Task: estimate the ML-r²SCAN+rVV10 with HSE06 band edges result for the phosphorus vacancy (VP) in LiP (P3221) (remark: further charges may be stable).
Answer: (+/0) defect level above the top of the valence band 0.89 eV

Q: What does ML-r²SCAN+rVV10 give for the (0001) surface of PtHfS4 (P-3m1)?
A: The surface energy σ is 0.15 J/m².

Q: What does ML-r²SCAN with HSE06 band edges give for a bromine substitutional on sulfur (BrS) in Ce3FeInS7 (P63) (in the growth limit that most favours this defect) (remark: further charges may be stable)?
A: The energy of defect formation with the Fermi level at the gap centre is 0.74 eV.

Task: estimate the ML-r²SCAN+rVV10 result for BeGe2P2 (I41/amd).
Answer: ΔE_f -0.21 eV/atom

Task: estimate the ML-r²SCAN+rVV10 result for TlH16C13S6 (Pna21).
Answer: m_h* 6.2 m_e

Task: estimate the ML-r2SCAN result for SrCa2Sn2 (P4/nmm).
Answer: ΔE_f -0.71 eV/atom

Task: estimate the ML-HSE06 result for the (110) surface of MgSe3O8 (P42/m) (from the bulk band edges).
Answer: IP 8.40 eV

Task: estimate the ML-r²SCAN+rVV10 with HSE06 band edges result for P-3m1 Er2O2Se(0001) with a P63/mmc Dy(0001) overlayer (remark: this method failed a lab check; 4f levels left out).
Answer: E_c − E_F at the interface 0.52 eV

Task: estimate the ML-r2SCAN result for a (001)-oriented surface of YRhOSe2 (Pnma).
Answer: IP 5.45 eV

Task: estimate the ML-r²SCAN with hybrid band edges result for the a-Nb0.8Si0.2O2.4/MoS2 monolayer interface (remark: a learned potential made the glass; this method failed a lab check).
Answer: conduction band offset (Nb0.8Si0.2O2.4 relative to MoS2) 0.46 eV

Q: What does ML-r2SCAN give for Y5Po3Ge5O2 (P-6m2) (remark: without LO-TO splitting)?
A: The highest Γ-point phonon frequency is 436 1/cm.

Task: estimate the ML-r²SCAN+rVV10 result for amorphous Lu70Si17Zr13 oxide (remark: a learned potential made the glass).
Answer: ΔE_form -3.61 eV/atom

Q: What does ML-r²SCAN+rVV10 give for the MoS2 monolayer/Pt3Sn(111) interface?
A: The unrelaxed W_sep is 0.94 J/m².

Q: What does ML-HSE06 + SOC give for CdSe1−xSx (x = 0.25)/ZnTe, (110) orientation, at the in-plane lattice constant of CdSe0.75Te0.25 (remark: this method failed a lab check)?
A: The VBO (CdSe0.75S0.25 − ZnTe) is -0.84 eV.

Q: What does ML-r²SCAN+rVV10 with HSE06 band edges give for the PtS2 monolayer/Pt3Sn(111) interface (remark: this method failed a lab check)?
A: The E_c − E_F at the interface is 1.05 eV.

Q: What does ML-r2SCAN give for Sc3AlAg2 (Cmmm)?
A: The estimated energy gap is 0.00 eV.

Task: estimate the ML-r²SCAN+U result for a (100)-oriented surface of Sr6CaMn4O13 (P21) (from the bulk band edges).
Answer: IP 3.35 eV

Q: What does ML-RPBE give for a (010)-oriented surface of RbCe(SO4)2·H2O (P21/c)?
A: The E_ad of H using RPBE is 0.28 eV.

Q: What does ML-r2SCAN give for Ti3ZnSn2F18 (C2/c)?
A: The m_h* is 3.6 m_e.

Task: estimate the ML-r2SCAN result for Y3Sc2Mg2 (Cmmm).
Answer: shear modulus μ 24.8 GPa

Task: estimate the ML-rev-vdW-DF2 result for a (0001)-oriented surface of 1T-IrTe2.
Answer: surface energy σ 0.36 J/m²

Q: What does ML-r²SCAN+rVV10 give for the (100) surface of C4H2Cl2N2 (P21/c) (from the bulk band edges)?
A: The IP is 6.53 eV.

Task: estimate the ML-HSEsol result for W2MoTe4Se2 (P-6m2).
Answer: electronic dielectric constant 13.0

Task: estimate the ML-r2SCAN result for Zn–Mg–Ga–Al–O glass (23.9 at.% Zn, 10.3 at.% Mg, 7.5 at.% Ga, 5.2 at.% Al and 53.2 at.% O) (remark: a learned potential made the glass).
Answer: static dielectric constant 11.0

Task: estimate the ML-r²SCAN+rVV10 result for Zn2SeS (C2) (temperature: 300).
Answer: isotopically pure average lattice thermal conductivity at room temperature (r2SCAN, BTE) 17.3 W/(m K)

Task: estimate the ML-r²SCAN+rVV10 result for KHS (Cmcm).
Answer: shear modulus μ 9.1 GPa

Q: What does an ML model of a dielectric-dependent hybrid + SOC give for PbHfxTi1−xO3 (x = 0.25)/KTaO3, (001) orientation, at the in-plane lattice constant of Ba0.5Pb0.5TiO3 (remark: this method failed a lab check)?
A: The VBO (PbHf0.25Ti0.75O3 − KTaO3) is 1.07 eV.

Q: What does ML-r²SCAN+rVV10 give for P6/mmm BaAg5(11-21) deposited on P-3m1 Ge2As2Te5(0001) (remark: this method failed a lab check)?
A: The W_sep is 0.90 J/m².

Q: What does ML-r2SCAN give for CaMgSn6Se8 (Amm2)?
A: The resistivity ρ at 300 K is 82 uOhm cm.

Q: What does ML-r²SCAN+rVV10 give for Si–B–Al–O glass (22.1 at.% Si, 9.3 at.% B, 4.3 at.% Al and 64.4 at.% O) (remark: a learned potential made the glass)?
A: The Young's modulus E is 56 GPa.

Q: What does ML-r2SCAN give for a (110)-oriented surface of CsF (Pm-3m)?
A: The surface energy σ is 0.24 J/m².

Task: estimate the ML-r²SCAN+rVV10 with HSE06 band edges result for P3121 BaZnO2(10-10) on Fd-3m ZnCr2O4(110).
Answer: VBO (BaZnO2 − ZnCr2O4) -0.37 eV